At the ML-r²SCAN+rVV10 level, the AuAl$_2$(111)/1L PdS$_2$ junction shows an unrelaxed separation energy per unit area of 1.42 J m-2. According to ML-DFT (r2SCAN), hexagonal Hf$_{18}$Ga$_3$Ag$_3$Te$_8$ in P$\bar{6}$2m has an estimated energy gap of 0.00 eV. At the ML-r²SCAN with HSE06 band edges level, ReSi/GaAs(100) (remark: this method failed a lab check) shows an electron barrier height of 0.73 eV. According to ML-r²SCAN+rVV10, LiLuNiSn in F-43m (at 300 K) has an isotope-pure lattice thermal conductivity (LTC) of 8.3 W m⁻¹ K⁻¹.